Machine-learning estimates, not calculations

Q: What does ML-predicted DFT-HSE06 give for N on O's site next to N on O's site in monoclinic HfO2 in P21/c (remark: shallow levels aren't counted)?
A: The transition level (4+/6+) above Ev is 0.49 eV.

Task: estimate the estimated DFT-HSE06 result for the Cl–K complex (ClC–KC) in 3C-carborundum.
Answer: Eb for neutral defects (positive if bound) 2.46 eV